Neural-network predictions for materials that may not exist.

Calculations on the cesium sodium tin bromide CsNaSnBr$_6$ (space group P312) with ML-r²SCAN+rVV10 yield a hole effective mass m$_p$* of 11.3 m_e.

Calculations on K6Rb9Cu5O10 (space group P-1) with ML-DFT-r2SCAN yield a hole effective mass m$_p$* of 25.4 m_e.

With ML-DFT-r2SCAN, we obtain for Ag$_2$MnSiS$_4$ (space group Pna2$_1$) a hole effective mass m$_p$* of 2.91 m_e.

Calculations on BaMgB2O5 (space group P21/c) with ML-DFT-r2SCAN yield a hole effective mass m$_p$* of 9.7 m_e.

Calculations on NaCaBiMoO6 (space group P21) with ML-DFT-r2SCAN yield a hole effective mass m$_p$* of 3.5 m_e.

Calculations on the cesium uranium vanadium oxide CsUVO$_6$ (space group P2$_1$/c) with ML-DFT-r2SCAN yield a hole effective mass m$_p$* of 6.1 m_e.

Calculations on C$_7$H$_3$Cl$_2$FO$_4$ (space group P-1) with ML-r²SCAN+rVV10 yield a hole effective mass m$_p$* of 7.2 m_e.

Calculations on CsBiICl3 (space group P63/mmc) with ML-DFT-r2SCAN yield a hole effective mass m$_p$* of 2.45 m_e.

With ML-r²SCAN+rVV10, we obtain for the potassium thallium calcium chloride KTlCaCl$_6$ (space group P-31c) a hole effective mass m$_p$* of 12.0 m_e.

With ML-r²SCAN+rVV10, we obtain for CsNdZnSe3 (space group Cmcm) a hole effective mass m$_p$* of 0.82 m_e.

Calculations on tetralithium diphosphate (space group P-1) with ML-DFT-r2SCAN yield a hole effective mass m$_p$* of 12.0 m_e.

Calculations on ZnAl3ZrN5 (space group P63mc) with ML-DFT-r2SCAN yield a hole effective mass m$_p$* of 1.39 m_e.

Calculations on CsNaTeF$_6$ (space group R3m) with ML-r²SCAN+rVV10 yield a hole effective mass m$_p$* of 12.7 m_e.

With ML-r²SCAN+U, we obtain for ScY3Ti4S12 (space group P1) a hole effective mass m$_p$* of 4.8 m_e.

Calculations on PdTeBr$_6$ (space group R-3) with ML-r²SCAN+rVV10 yield a hole effective mass m$_p$* of 1.71 m_e.

Calculations on the barium platinum sulfide Ba$_3$PtS$_2$ (space group I4/mmm) with ML-DFT-r2SCAN yield a hole effective mass m$_p$* of 0.75 m_e.